Output of a DFT surrogate for known or invented materials (not simulated directly):

We ran ML-r2SCAN on Si/Co site exchange in YCoSiO5 [P-1] (charge: 0) and found that its formation energy of a close antisite pair is 1.8 eV. We ran ML-r2SCAN on Mo/Ni site exchange in NiMoC2 [Pnma] (charge: 0) and found that its formation energy of a close antisite pair is 2.5 eV. We ran ML-r2SCAN on In/Sr site exchange in BaSrTa3InO11 [C2/c] (charge: 0) and found that its formation energy of a close antisite pair is 2.1 eV. When Sb and Sc on each other's sites in ScSb3Se6 [R-3m] (charge: 0) is calculated with ML-r²SCAN+rVV10, the formation energy of a close antisite pair is 0.0 eV.